Surrogate-model predictions

| Compound | Functional | Remark | Result |
|---|---|---|---|
| Ni3B(001) on a Cu(100) substrate | surrogate r2SCAN+rVV10 | - | work of interfacial separation 4.03 J m-2 |
| V(110) on a Pd(100) substrate | surrogate r2SCAN+rVV10 | - | work of interfacial separation 5.34 J m-2 |
| LaMg2(110) on a SrGd2O4(001) substrate | surrogate r2SCAN+rVV10 | this method failed a lab check: work of separation | work of interfacial separation 1.6 J m-2 |
| V2GaC(0001) on a CuAlS2(110) substrate | surrogate r2SCAN+rVV10 | this method failed a lab check: work of separation | work of interfacial separation 2.7 J m-2 |
| ZrSiS(001) on a NiSi(001) substrate | surrogate r2SCAN+rVV10 | - | work of interfacial separation 1.22 J m-2 |
| WC(10-10) on a SrSnO3(010) substrate | surrogate r2SCAN+rVV10 | this method failed a lab check: work of separation | work of interfacial separation 2.01 J m-2 |
| Pm-3m ScPt3(111) on Fm-3m Ir(111) | surrogate r2SCAN+rVV10 | - | work of interfacial separation 4.27 J m-2 |
| TmTl(100) on a MgAl2C2(10-11) substrate | surrogate r2SCAN+rVV10 | this method failed a lab check: work of separation | work of interfacial separation 1.97 J m-2 |
| MnAs(10-10) on a NbRu(101) substrate | surrogate r2SCAN+rVV10 | - | work of interfacial separation 2.93 J m-2 |
| Pd(001)/Al-terminated V2AlC(0001) interface | surrogate r2SCAN+rVV10 | this method has passed no lab check, and failed one on pairs that react | work of separation (WoS) 4.9 J m-2 |
| Ti2GaN(10-11) on a BeS(110) substrate | surrogate r2SCAN+rVV10 | this method failed a lab check: work of separation | work of interfacial separation 1.05 J m-2 |
| NiSi2(110) on a MnS(100) substrate | surrogate r2SCAN+rVV10 | this method failed a lab check: work of separation | work of interfacial separation 0.8 J m-2 |
| Pm-3m SrMg(111) on Pmmn Ag3Sn(100) | surrogate r2SCAN+rVV10 | - | work of interfacial separation 1.62 J m-2 |
| Cu3Au(100) on a Nb3Sn(100) substrate | surrogate r2SCAN+rVV10 | - | work of interfacial separation 3.61 J m-2 |
| MoB2(10-14) on a SnTe(111) substrate | surrogate r2SCAN+rVV10 | this method failed a lab check: work of separation | work of interfacial separation 1.35 J m-2 |
| Be(0001)/TiB(210) interface | surrogate r2SCAN+rVV10 | this method has passed no lab check, and failed one on pairs that react | work of separation (WoS) 3.58 J m-2 |